* InSb0.0625P0.9375/AlSb0.1875As0.8125 heterojunction (substrate: InP(001)): ML-HSE06+SOC (remark: this method failed a lab check) electron barrier from the first layer into the second 0.45 eV
* Sn0.0625Si0.9375/Si0.0625Ge0.875Ga0.0625 heterojunction (substrate: GaP(001)): ML-HSE06+SOC (remark: this method failed a lab check) electron barrier from the first layer into the second 0.37 eV
* Hg0.625Cd0.375Te/Zn0.0625Cd0.5625Mg0.375Te on CdTe(110): ML-HSE06+SOC (remark: this method failed a lab check) electron barrier from the first layer into the second 1.08 eV
* In0.0625Al0.9375As0.3125P0.6875/GaP0.1875As0.8125 heterojunction (substrate: GaAs(001)): ML-HSE06+SOC (remark: this method failed a lab check) electron barrier from the first layer into the second 0.25 eV
* In0.5Al0.5As0.75Sb0.25/In0.6875Al0.3125As on In0.375Al0.625As(001): ML-HSE06+SOC (remark: this method failed a lab check) electron barrier from the first layer into the second -0.33 eV
* Ga0.875In0.125As/In0.3125Al0.4375Ga0.25As0.625P0.375 heterojunction (substrate: AlAs0.375P0.625(001)): ML-HSE06+SOC (remark: this method failed a lab check) electron barrier from the first layer into the second 0.17 eV
* Al0.25Ga0.75As/AlSb on In0.125Ga0.875As(001): ML-HSE06+SOC (remark: this method failed a lab check) electron barrier from the first layer into the second -0.04 eV
* In0.75Al0.1875Ga0.0625As0.75Sb0.25/Al0.5Ga0.5As0.25Sb0.75 on GaAs(001): ML-HSE06+SOC (remark: this method failed a lab check) electron barrier from the first layer into the second 0.45 eV
* In0.375Al0.0625Ga0.5625P/Al0.4375Ga0.5625As0.75Sb0.25 heterojunction (substrate: GaAs(001)): ML-HSE06+SOC (remark: this method failed a lab check) electron barrier from the first layer into the second 0.08 eV
* ZnTe0.75S0.25/AlAs heterojunction (substrate: In0.05Ga0.95As(001)): ML-HSE06+SOC (remark: this method failed a lab check) electron barrier from the first layer into the second -0.28 eV
* In0.875Ga0.125As/GaAs0.5625Sb0.4375 on In0.3125Al0.6875Sb(001): ML-HSE06+SOC (remark: this method failed a lab check) electron barrier from the first layer into the second 0.32 eV
* GaSb0.75As0.25/In0.6875Ga0.3125As0.1875P0.8125 heterojunction (substrate: InP(001)): ML-HSE06+SOC (remark: this method failed a lab check) electron barrier from the first layer into the second -0.33 eV
* Hg0.5625Zn0.4375Se/AlAs0.9375P0.0625 on GaAs(001): ML-HSE06+SOC (remark: this method failed a lab check) electron barrier from the first layer into the second 1.17 eV
* Ge0.125Si0.875/Ga0.6875In0.3125As heterojunction (substrate: AlAs0.8125P0.1875(001)): ML-HSE06+SOC (remark: this method failed a lab check) electron barrier from the first layer into the second 0.23 eV
* Cd0.8125Zn0.1875Se/Zn0.75Mg0.25Te0.5Se0.5 heterojunction (substrate: InAs(001)): ML-HSE06+SOC (remark: this method failed a lab check) electron barrier from the first layer into the second 0.92 eV
* In0.25Al0.4375Ga0.3125N/Mg0.125Cd0.1875Zn0.6875O heterojunction (substrate: GaN(0001)): ML-HSE06+SOC (remark: this method failed a lab check) electron barrier from the first layer into the second -0.45 eV